Estimates for ideal, clean interfaces

Zr(0001) (P63/mmc) on top of OsSb2(010) (Pnnm) / estimated r2SCAN+rVV10 (remark: this method failed a lab check: work of separation) / work of separation 3.2 J/m²
Pm-3m BaMoO3(100) on Fm-3m ScSe(100) / estimated r2SCAN+rVV10 / work of separation 1.8 J/m²
ErAuSn(110) (F-43m) on top of Ca4P2O(001) (I4/mmm) / estimated r2SCAN+rVV10 / work of separation 1.3 J/m²
YB4(001) (P4/mbm) on top of CaTe(100) (Fm-3m) / estimated r2SCAN+rVV10 (remark: this method failed a lab check: work of separation) / work of separation 1.3 J/m²
I4/mcm Nb5Si3(100) on Fm-3m GdSb(100) / estimated r2SCAN+rVV10 / work of separation 2.5 J/m²
CoSn2(101) (I4/mcm) on top of MnPt(101) (P4/mmm) / estimated r2SCAN+rVV10 / work of separation 2.4 J/m²
film of Cu3Au(111) on Ga-ended 211 MAX-structured Ti2GaC(0001) / estimated r2SCAN+rVV10 (remark: this method has passed no lab check, and failed one on pairs that react) / work of separation 2.9 J/m²
Mo5Ge3(110) (I4/mcm) on top of Pd(111) (Fm-3m) / estimated r2SCAN+rVV10 / work of separation 4.4 J/m²
AlGaAs2(112) (P-4m2) [zincblende (110)] on top of MgBr2(0001) (P-3m1) / estimated r2SCAN+rVV10 / work of separation 0.2 J/m²
IrO2(110) (P42/mnm) on top of CuCl(110) (F-43m) / estimated r2SCAN+rVV10 (remark: this method failed a lab check: work of separation) / work of separation 1.2 J/m²
TiGe2(111) (Fddd) on top of In(101) (I4/mmm) / estimated r2SCAN+rVV10 / work of separation 1.1 J/m²
ZrH2(101) (I4/mmm) on top of W2C(010) (Pbcn) / estimated r2SCAN+rVV10 / work of separation 3.4 J/m²
NbN(100) (Fm-3m) on top of Ta2Si(211) (I4/mcm) / estimated r2SCAN+rVV10 / work of separation 2.8 J/m²
InSe(0001) (R3m) on top of MoTe2(0001) (P63/mmc) / estimated r2SCAN+rVV10 / work of separation 0.2 J/m²
Pm-3m NbIr3(100) on P63/mmc Dy(10-10) / estimated r2SCAN+rVV10 / work of separation 4.7 J/m²
Pt2Si(112) (I4/mmm) on top of SrTl(110) (Pm-3m) / estimated r2SCAN+rVV10 / work of separation 2.7 J/m²
film of Pd(001) on TiO2(100) (rutile type) / estimated r2SCAN+rVV10 (remark: this method failed a lab check: a work of adhesion's change between two substrates) / work of separation 0.9 J/m²
MoP(10-11) (P-6m2) on top of LaP(100) (Fm-3m) / estimated r2SCAN+rVV10 (remark: this method failed a lab check: work of separation) / work of separation 2.5 J/m²